Estimated by a model fitted to DFT

We ran surrogate HSE06 on a single Si interstitial as a nearest neighbour of the Co_i defect in c-Si and found that its pair binding energy at total charge +1 is 1.04 eV. When I on N's site next to interstitial F in cubic BN is calculated with ML-estimated HSE06, the complex binding energy with E_F at the valence band's top is -0.22 eV. When the V_C-F_i pair in 3C-SiC is calculated with ML-estimated HSE06, the fixed-charge binding energy (q = 0) is 2.36 eV. We ran ML-predicted HSE06 on Ti occupying one Hf site with an interstitial Fe atom as its nearest neighbour in o-HfO2 (Pca21) (remark: shallow levels aren't counted) and found that its transition level above valence band (+3/+2) is 1.82 eV.